These calculated values have been blurred a little, so none is exact

monoclinic HfO2 (space group P21/c), Al on Hf's site next to Si on Hf's site by approximate hybrid DFT (HSE06) => pairing energy ((Al_Hf-Si_Hf) (q = -1) from Al_Hf (q = -1) + Si_Hf (q = 0), positive = bound) 0.83 eV
wurtzite GaN, complex of Ga-site Ca and N-site As (Ca_Ga–As_N) by approximate hybrid DFT (HSE06) (remark: As_N–Ca_Ga can rearrange into a lower defect) => pairing energy ((As_N-Ca_Ga) (q = +3) from As_N (q = +1) + Ca_Ga (q = +1) + h⁺, positive = bound) 1.75 eV
4H-SiC, complex of a C-site vacancy and Si-site Mg (V_C–Mg_Si) by approximate hybrid DFT (HSE06) (remark: at or just beyond a band edge in HSE06) => ε(2+/+) − E_v 0.1 eV
wurtzite AlN, Al-site Zr (Zr_Al) by approximate hybrid DFT (HSE06) => ε(0/−) − E_v 5.72 eV
wurtzite BeO (space group P63mc), vacancy of O next to interstitial H by approximate hybrid DFT (HSE06) (remark: the atom fills the vacancy) => ε(3+/+) − E_v 1.65 eV
fcc Cu, B hopping between interstitial positions by approximate DFT (r2SCAN) => migration barrier for 3D diffusion 1.22 eV
rhombohedral LaAlO3 (space group R-3c), N on O's site next to Si on Al's site by approximate hybrid DFT (HSE06) (remark: N_O–Si_Al(+5) may not be converged) => pairing energy ((N_O-Si_Al) (q = +5) from N_O (q = +4) + Si_Al (q = +1), positive = bound) -0.37 eV
alpha-quartz SiO2 (space group P3221, No. 154), complex of an O-site vacancy and Si-site Hf (V_O–Hf_Si) by approximate hybrid DFT (HSE06) => pairing energy ((Hf_Si-V_O) (q = -1) from Hf_Si (q = 0) + V_O (q = -1), positive = bound) 0.78 eV